Neural-network predictions for real and hypothetical materials (not calculations):

* amorphous Ba38Te52Se10: ML-r2SCAN+rVV10 (remark: a learned potential made the glass) gravimetric density 5.33 g/cm³
* CsCd4P3 (No. 123): ML-r2SCAN+rVV10 hole effective mass mh* 0.66 m_e
* Ca3HgMo4O16 (No. 81): ML-r2SCAN+rVV10 E_form -2.48 eV per atom
* HfSi(210) on an Y2Si2O7(110) substrate: ML-r2SCAN+rVV10 with HSE06 band edges (remark: this method failed a lab check) n-type barrier height 2.03 eV
* Ga3Co3Ni5Rh3 (No. 160): ML-r2SCAN Drude plasma frequency 4.30 eV
* CdGeAsP (I212121), interstitial F: an ML model of the study of a defect (r2SCAN+rVV10, against HSE06's band edges) (remark: further charges may be stable) ΔHf of the defect at EF = E_VBM + Eg/2 in its most favorable growth limit 1.21 eV
* amorphous As34Se28Te38: ML-r2SCAN+rVV10 (remark: a learned potential made the glass) elastic modulus 17.2 GPa
* ZnxMg1−xS (x = 0.0625)/In0.0625Al0.5Ga0.4375As0.8125P0.1875 heterostructure on a (110) GaAs substrate: ML-HSE06 with spin–orbit coupling (remark: this method failed a lab check) valence band offset (Zn0.0625Mg0.9375S relative to In0.0625Al0.5Ga0.4375As0.8125P0.1875) -2.28 eV
* C5H6N4O4 (No. 14): ML-r2SCAN+rVV10 E_form -0.25 eV per atom
* amorphous Si0.54Al0.46O1.354N0.277: an ML model of a learned potential specific mass 2.64 g/cm³
* amorphous Si92Al8 oxynitride with 22% N: ML-r2SCAN with HSE06's shift (remark: a learned potential made the glass; this method failed a lab check) predicted optical gap E_opt from Tauc extrapolation 5.84 eV
* Y3MgGa2 (No. 164): ML-r2SCAN E_form -0.52 eV per atom
* Fm-3m LaP(100) on Pmc21 AlGaN2(100) [wurtzite (11-20)]: ML-r2SCAN+rVV10 with HSE06 band edges valence band offset (LaP relative to AlGaN2) 2.09 eV
* BiCuP2Se6 (P-31c): ML-r2SCAN+rVV10 hole effective mass mh* 2.09 m_e
* CsI2F (No. 123): ML-r2SCAN+rVV10 hole effective mass mh* 1.24 m_e
* amorphous Ge54Si15Te31: ML-r2SCAN+D3 (remark: a learned potential made the glass) energy of formation 0.04 eV per atom